# Output of a DFT surrogate

## yttrium(III) fluoride (YF$_3$) in Cmcm, Y self-interstitial
ML-DD-RSH-CAM results
remark: further charges may be stable
acceptor level (0/-1) above E$_v$: 9.34 eV

## BeZnSn2N4 in I-4, N vacancy
ML-r2SCAN with HSE06 band edges results
remark: further charges may be stable
acceptor level (0/-1) above E$_v$: 1.95 eV

## BiGaTeO$_6$ in P312, N at the O position
ML-r2SCAN with HSE06 band edges results
remark: further charges may be stable
acceptor level (0/-1) above E$_v$: 1.13 eV

## GeS2 in P42/nmc, S on Ge's site
ML-HSE06 results
remark: further charges may be stable
acceptor level (0/-1) above E$_v$: 1.25 eV